Estimates from a network trained on simulations for real and hypothetical materials (not simulated directly)

* amorphous Al57Mg43 oxide: ML-r2SCAN+rVV10 (remark: a learned potential made the glass) Young's modulus E 136 GPa
* melt-quenched amorphous strontium magnesium silicon oxide (Mg/(Sr+Mg+Si) = 0.14, Si/(Sr+Mg+Si) = 0.11): ML-r2SCAN+rVV10 (remark: a learned potential made the glass) Young's modulus E 61 GPa
* melt-quenched amorphous silicon magnesium oxide (Mg/(Si+Mg) = 0.33): ML-r2SCAN+rVV10 (remark: a learned potential made the glass) Young's modulus E 80 GPa
* melt-quenched amorphous indium gallium zinc potassium oxide (Ga/(In+Ga+Zn+K) = 0.32, Zn/(In+Ga+Zn+K) = 0.16, K/(In+Ga+Zn+K) = 0.05): ML-r2SCAN+rVV10 (remark: a learned potential made the glass) Young's modulus E 100 GPa
* melt-quenched amorphous As-Sb-Ge-Se (23 at.% Sb, 15 at.% Ge and 13 at.% Se, balance As): ML-r2SCAN+rVV10 (remark: a learned potential made the glass) Young's modulus E 33.4 GPa
* melt-quenched amorphous Te-C-N (24 at.% C and 10 at.% N, balance Te, density 2.475 g/cm³): ML-r2SCAN+rVV10 (remark: a learned potential made the glass) Young's modulus E 39.3 GPa
* melt-quenched amorphous HfZrAlON (22 at.% Hf, 7.8 at.% Zr, 5.7 at.% Al, 57.4 at.% O and 7.1 at.% N): ML-r2SCAN+rVV10 (remark: a learned potential made the glass) Young's modulus E 153 GPa
* melt-quenched amorphous tantalum silicon zirconium oxide (Si/(Ta+Si+Zr) = 0.41, Zr/(Ta+Si+Zr) = 0.05): ML-r2SCAN+rVV10 (remark: a learned potential made the glass) Young's modulus E 77 GPa
* amorphous Ge26Ca24Te50: ML-r2SCAN+rVV10 (remark: a learned potential made the glass) Young's modulus E 29.2 GPa
* melt-quenched amorphous Si₀.₀₆₆C₀.₉₃₄:H (24 at.% H, density 2.378 g/cm³): ML-r2SCAN+rVV10 (remark: a learned potential made the glass) Young's modulus E 265 GPa
* a-Hf-Nb-As (20 at.% Nb and 6 at.% As, balance Hf): ML-r2SCAN+rVV10 (remark: a learned potential made the glass) Young's modulus E 96 GPa
* amorphous Mo65Sc31Si4 oxide: ML-r2SCAN+rVV10 (remark: a learned potential made the glass) Young's modulus E 57 GPa